Rough figures, taken from calculations and perturbed at random

tetragonal SnO in P4/nmm, interstitial K diffusion, tetragonal, 1+ charge state / approximate r²SCAN / energy barrier for migration within the (0 0 1) plane 0.11 eV
monoclinic HfO<sub>2</sub> in P2<sub>1</sub>/c, interstitial Zr diffusion, monoclinic, 2+ charge state / approximate r²SCAN / E<sub>m</sub> along [1 0 1] 1.9 eV
rhombohedral Al<sub>2</sub>O<sub>3</sub> in R-3c, interstitial In diffusion, corundum, 3+ charge state / approximate r²SCAN / energy barrier for three-dimensional migration 3.24 eV
alpha-GaN, C<sub>N</sub>–Ge<sub>Ga</sub> complex / approximate HSE / association energy (E<sub>F</sub> at midgap, energy released on pairing) 0.87 eV
CuAu-type In<sub>0.5</sub>Ga<sub>0.5</sub>As, S<sub>As</sub>–Zn<sub>Ga</sub> complex, ordered arrangement of the alloy atoms / approximate HSE / association energy ((S<sub>As</sub>-Zn<sub>Ga</sub>)<sup>0</sup> from S<sub>As</sub><sup>1+</sup> + Zn<sub>Ga</sub><sup>1-</sup>, energy released on pairing) 0.64 eV
4H-SiC in P63mc, F on C's site next to interstitial F / approximate HSE / association energy ((F<sub>C</sub>-F<sub>i</sub>)<sup>1+</sup> from F<sub>C</sub><sup>2+</sup> + F<sub>i</sub><sup>1-</sup>, energy released on pairing) 3.44 eV
beta-Ga<sub>2</sub>O<sub>3</sub>, Si<sub>Ga</sub>–Zn<sub>Ga</sub> complex / approximate HSE / association energy (E<sub>F</sub> at the CBM, energy released on pairing) 0.96 eV
diamond cubic Si, Al<sub>Si</sub>–H<sub>i</sub> complex / approximate HSE / association energy ((Al<sub>Si</sub>-H<sub>i</sub>)<sup>0</sup> from Al<sub>Si</sub><sup>1-</sup> + H<sub>i</sub><sup>1+</sup>, energy released on pairing) 1.01 eV
wurtzite AlN in P63mc, Ge on Al's site next to Zn on Al's site / approximate HSE / (0/2-) thermodynamic transition level above the valence band edge 4.81 eV
alpha-quartz SiO<sub>2</sub>, V<sub>O</sub>–V<sub>O</sub> complex / approximate HSE / association energy (E<sub>F</sub> at midgap, energy released on pairing) 0.13 eV
HfZrO4 in Pc, Mg on Hf's site next to Y on Hf's site, an ordered alloy / approximate HSE (remark: the host may rearrange around Mg_Hf–Y_Hf(+1); Mg_Hf–Y_Hf can rearrange into a lower defect) / (1+/0) thermodynamic transition level above the valence band edge 0.76 eV
cubic Y2O3 in Ia-3, Ca on Y's site next to Hf on Y's site / approximate HSE / association energy (neutral pair from neutral constituents, energy released on pairing) 4.79 eV
Mo in Im-3m, Sn migration by the vacancy mechanism, bcc, on Mo's site, paired with a vacancy of Mo / approximate r²SCAN / energy barrier for three-dimensional migration 1.99 eV
2H-WS2 in P63/mmc, C on S's site next to Re on W's site / approximate HSE (remark: the donor level of Re_W is probably too deep) / association energy (E<sub>F</sub> at the CBM, energy released on pairing) 0.79 eV
BeO in P63mc, Ga migration by the interstitial mechanism, wurtzite, charge +3 / approximate r²SCAN / energy barrier for migration within the (0 0 1) plane 1.74 eV
cubic Au in Fm-3m, interstitial He diffusion, fcc / approximate r²SCAN (remark: The final single points moved r2SCAN's barrier by -0.08 eV, so it depends on the k-points, or on which electronic state a run finds) / energy barrier for three-dimensional migration 0.1 eV
cubic Al<sub>5</sub>Y<sub>3</sub>O<sub>12</sub> in Ia-3d, interstitial Si diffusion, garnet, 4+ charge state / approximate r²SCAN / energy barrier for three-dimensional migration 2.24 eV
diamond (C), Ge<sub>C</sub>–C<sub>i</sub> complex / approximate HSE (remark: Ge_C–C_i(-2) may not be converged) / (1-/2-) thermodynamic transition level above the valence band edge 5.12 eV
Rh in Fm-3m, W migration by the vacancy mechanism, fcc, on Rh's site, paired with a vacancy of Rh / approximate r²SCAN / energy barrier for three-dimensional migration 2.33 eV
zinc-blende GaAs in F-43m, As on Ga's site next to Mg on Ga's site / approximate HSE / association energy (neutral pair from neutral constituents, energy released on pairing) 1.28 eV
m-ZrO<sub>2</sub>, Ca<sub>Zr</sub>–Sc<sub>Zr</sub> complex / approximate HSE (remark: the host may rearrange around Ca_Zr–Sc_Zr(0); the host may rearrange around Ca_Zr(0)) / association energy ((Ca<sub>Zr</sub>-Sc<sub>Zr</sub>)<sup>0</sup> from Ca<sub>Zr</sub><sup>0</sup> + Sc<sub>Zr</sub><sup>0</sup>, energy released on pairing) 1.09 eV
anatase TiO<sub>2</sub>, Mg<sub>Ti</sub>–Y<sub>Ti</sub> complex / approximate HSE / association energy ((Mg<sub>Ti</sub>-Y<sub>Ti</sub>)<sup>3-</sup> from Mg<sub>Ti</sub><sup>2-</sup> + Y<sub>Ti</sub><sup>1-</sup>, energy released on pairing) -0.02 eV
zinc blende AlAs, O<sub>As</sub>–V<sub>Al</sub> complex / approximate HSE / (1-/2-) thermodynamic transition level above the valence band edge 1.09 eV
rhombohedral AlLaO<sub>3</sub> in R-3c, Hf<sub>Al</sub>–V<sub>La</sub> complex / approximate HSE (remark: the host may rearrange around Hf_Al–v_La(+2); a lower state of Hf_Al–v_La(+2) may be missing) / association energy ((Hf<sub>Al</sub>-V<sub>La</sub>)<sup>2+</sup> from Hf<sub>Al</sub><sup>1+</sup> + V<sub>La</sub><sup>1+</sup>, energy released on pairing) 1.06 eV
cubic CdTe in F-43m, interstitial Ni diffusion, zinc-blende, neutral charge state / approximate r²SCAN (remark: The lowest form's or the saddle's largest moves, in the smaller cell and then in HSE06, add up to over 0.8 Å, so HSE06's value is less sure) / energy barrier for three-dimensional migration 0.1 eV
cubic ordered Si<sub>0.5</sub>Ge<sub>0.5</sub> in F-43m, interstitial Br diffusion, ordered zinc-blende, 1- charge state / approximate r²SCAN / energy barrier for three-dimensional migration 1.46 eV
tetragonal TiSrO<sub>3</sub> in I4/mcm, interstitial Mo diffusion, tetragonal, 6+ charge state / approximate HSE (remark: In r2SCAN a form with the displaced host atom further from the guest, or the host further rearranged, lies up to 0.1 eV below the lowest compact form) / energy barrier for three-dimensional migration 3.49 eV
rutile GeO<sub>2</sub>, F<sub>O</sub>–V<sub>Ge</sub> complex / approximate HSE (remark: F_O–v_Ge can rearrange into a lower defect) / (2-/3-) thermodynamic transition level above the valence band edge 1.54 eV
zinc-blende ZnSe in F-43m, Al on Zn's site next to N on Se's site / approximate HSE / association energy ((Al<sub>Zn</sub>-N<sub>Se</sub>)<sup>0</sup> from Al<sub>Zn</sub><sup>1+</sup> + N<sub>Se</sub><sup>1-</sup>, energy released on pairing) 0.96 eV
Cu2O in Pn-3m, N on O's site next to N on O's site / approximate HSE / association energy ((N<sub>O</sub>-N<sub>O</sub>)<sup>0</sup> from N<sub>O</sub><sup>0</sup> + N<sub>O</sub><sup>0</sup>, energy released on pairing) -0.08 eV
orthorhombic Si<sub>2</sub>N<sub>2</sub>O in Cmc2<sub>1</sub>, S–vacancy pair moving on the N sublattice, orthorhombic, 2+ charge state / approximate r²SCAN (remark: At the highest saddle the closed shell isn't the lowest electronic state) / E<sub>m</sub> along [0 0 1] 4.49 eV
tetragonal SnO<sub>2</sub> in P4<sub>2</sub>/mnm, interstitial Sb diffusion, rutile, 3+ charge state / approximate r²SCAN / E<sub>m</sub> along [1 -1 0] 1.56 eV